amorphous B₀.₇₈Si₀.₁₇Ti₀.₀₅O₀.₆₄₄N₀.₆₄₄; ML-r2SCAN+rVV10 (remark: a learned potential made the glass); formation energy -1.75 eV/atom
amorphous Ge₃₄Te₄₂S₂₄; ML-r2SCAN+rVV10 (remark: a learned potential made the glass); formation energy -0.06 eV/atom
amorphous Ga94As6 oxide; ML-r2SCAN+rVV10 (remark: a learned potential made the glass); formation energy -1.98 eV/atom
amorphous Ni46P33Ga21 oxide; ML-r2SCAN+rVV10 (remark: a learned potential made the glass); formation energy -2.16 eV/atom
amorphous Si85Co15 oxide; ML-r2SCAN+rVV10 (remark: a learned potential made the glass); formation energy -2.85 eV/atom
amorphous (SiO₂)₀.₆₄₄(B₂O₃)₀.₁₄₉(ZrO₂)₀.₂₀₇; ML-r2SCAN+rVV10 (remark: a learned potential made the glass); formation energy -2.97 eV/atom
amorphous W66Mo22B12; ML-r2SCAN (remark: a learned potential made the glass); formation energy 0.29 eV/atom
amorphous (TiO₂)₀.₄₈₄(Lu₂O₃)₀.₂₄₂(HfO₂)₀.₂₇₃; ML-r2SCAN+rVV10 (remark: a learned potential made the glass); formation energy -3.62 eV/atom
amorphous Bi₂₉Sb₁₁Se₆₀; ML-r2SCAN+rVV10 (remark: a learned potential made the glass); formation energy -0.26 eV/atom
amorphous Si46W44Hf10 oxide; ML-r2SCAN+rVV10 (remark: a learned potential made the glass); formation energy -2.62 eV/atom
amorphous B82H18 at 2.302 g/cm³; ML-r2SCAN+rVV10 (remark: a learned potential made the glass); formation energy 0.19 eV/atom
amorphous Fe₅₅Co₁₅Sr₁₃Te₁₇; ML-r2SCAN (remark: a learned potential made the glass); formation energy -0.05 eV/atom
amorphous Fe56La44 oxide; ML-r2SCAN+rVV10 (remark: a learned potential made the glass); formation energy -2.92 eV/atom
amorphous Zn49Al34W12Sn5 oxide; ML-r2SCAN+rVV10 (remark: a learned potential made the glass); formation energy -2.28 eV/atom
amorphous W₇₁B₇N₂₂ (density 2.603 g/cm³); ML-r2SCAN+rVV10 (remark: a learned potential made the glass); formation energy 0.29 eV/atom
amorphous B68Sr24Hf8 oxide; ML-r2SCAN+rVV10 (remark: a learned potential made the glass); formation energy -2.89 eV/atom
amorphous Al₀.₈₃Hf₀.₁₇O₀.₆₃₄N₀.₆₃₄; ML-r2SCAN+rVV10 (remark: a learned potential made the glass); formation energy -2.31 eV/atom
amorphous P40Si23Y22Zn15 oxide; ML-r2SCAN+rVV10 (remark: a learned potential made the glass); formation energy -2.83 eV/atom
amorphous Ga₃₉Ge₂₀Te₃₀Se₁₁; ML-r2SCAN+rVV10 (remark: a learned potential made the glass); formation energy -0.21 eV/atom
amorphous (Ta₂O₅)₀.₅₈₇(WO₃)₀.₄₁₃; ML-r2SCAN+rVV10 (remark: a learned potential made the glass); formation energy -2.80 eV/atom
amorphous (SnO₂)₀.₈₁(Ta₂O₅)₀.₁₄₃(Ga₂O₃)₀.₀₄₈; ML-r2SCAN+rVV10 (remark: a learned potential made the glass); formation energy -2.09 eV/atom
amorphous (SiO₂)₀.₆₀₁(B₂O₃)₀.₁₂₉(Lu₂O₃)₀.₀₉₈(TiO₂)₀.₁₇₂; ML-r2SCAN+rVV10 (remark: a learned potential made the glass); formation energy -3.04 eV/atom
amorphous Mg₂₉Si₃₆Sb₃₅; ML-r2SCAN+rVV10 (remark: a learned potential made the glass); formation energy -0.04 eV/atom
amorphous Fe49Mg25Co26; ML-r2SCAN (remark: a learned potential made the glass); formation energy 0.09 eV/atom